Estimates for ideal, clean interfaces

{"compound": "tetragonal CoPt(100)/cubic YbHg(110)", "method": "ML-r2SCAN+rVV10", "ideal work of separation [J/m^2]": 3.54}
{"compound": "cubic SrS(100)/hexagonal KSnAs(10-10)", "method": "ML-r2SCAN+rVV10", "ideal work of separation [J/m^2]": 0.51}
{"compound": "trigonal Ta2C(0001)/tetragonal BaNb7O9(001)", "method": "ML-r2SCAN+rVV10", "ideal work of separation [J/m^2]": 2.01}
{"compound": "tetragonal NbAs(103)/tetragonal Ga2Te5(100)", "method": "ML-r2SCAN+rVV10", "remark": "this method failed a lab check: work of separation", "ideal work of separation [J/m^2]": 0.57}